Q: What does ML-DFT-r2SCAN give for the N–Zn antisite pair in ordered CaMg1.5Zn0.5N2 (space group R3, No. 146) (charge: 0)?
A: The energy to exchange two nearby atoms is 4.81 eV.

Task: estimate the ML-r2SCAN and r2SCAN+rVV10 result for C8H12N2S4 (space group P-1, No. 2).
Answer: static permittivity 4.27

Q: What does ML-r2SCAN+rVV10 give for CuCrSnS4 (space group Imma)?
A: The predicted band gap is 0.67 eV.

Q: What does ML-DFT-HSE06 give for Ca3Co2Si4O14 (space group Cm, No. 8)?
A: The electronic permittivity is 3.02.